{"formula": "monolayer WSi2N4 on Nb2CS2", "xc": "ML-r2SCAN+rVV10", "unrelaxed work of separation [J/m²]": 0.3}
{"formula": "single-layer MoSe2 on a Tl (10-10) electrode", "xc": "ML-r2SCAN+rVV10", "unrelaxed work of separation [J/m²]": 0.4}
{"formula": "monolayer GaTe on Ru(11-20)", "xc": "ML-r2SCAN+rVV10", "unrelaxed work of separation [J/m²]": 2.3}
{"formula": "single-layer Bi2Se3 on a Nb2CS2 electrode", "xc": "ML-r2SCAN+rVV10", "unrelaxed work of separation [J/m²]": 0.3}
{"formula": "single-layer SnSe on a Pt3Sn (111) electrode", "xc": "ML-r2SCAN+rVV10", "unrelaxed work of separation [J/m²]": 1.6}
{"formula": "single-layer WS2 on a Cu (111) electrode", "xc": "ML-r2SCAN+rVV10", "unrelaxed work of separation [J/m²]": 0.8}
{"formula": "single-layer InSe on a VTe2 electrode", "xc": "ML-r2SCAN+rVV10", "unrelaxed work of separation [J/m²]": 0.2}
{"formula": "single-layer PdS2 on a NbC (100) electrode", "xc": "ML-r2SCAN+rVV10", "unrelaxed work of separation [J/m²]": 1.0}
{"formula": "monolayer BiOCl on ZrC(100)", "xc": "ML-r2SCAN+rVV10", "unrelaxed work of separation [J/m²]": 0.4}
{"formula": "single-layer ZrSe2 on a PtTe electrode", "xc": "ML-r2SCAN+rVV10", "unrelaxed work of separation [J/m²]": 0.3}
{"formula": "single-layer h-BN on a Sn (100) electrode", "xc": "ML-r2SCAN+rVV10", "unrelaxed work of separation [J/m²]": 0.3}
{"formula": "single-layer WSi2N4 on a ZrSiS electrode", "xc": "ML-r2SCAN+rVV10", "unrelaxed work of separation [J/m²]": 0.3}
{"formula": "single-layer GaTe on a NbN (100) electrode", "xc": "ML-r2SCAN+rVV10", "unrelaxed work of separation [J/m²]": 0.9}
{"formula": "single-layer GaTe on a Td-MoTe2 electrode", "xc": "ML-r2SCAN+rVV10", "unrelaxed work of separation [J/m²]": 0.2}
{"formula": "monolayer ZrS2 on Au(110)", "xc": "ML-r2SCAN+rVV10", "unrelaxed work of separation [J/m²]": 0.8}
{"formula": "single-layer SnO on a Pt (100) electrode", "xc": "ML-r2SCAN+rVV10", "unrelaxed work of separation [J/m²]": 2.8}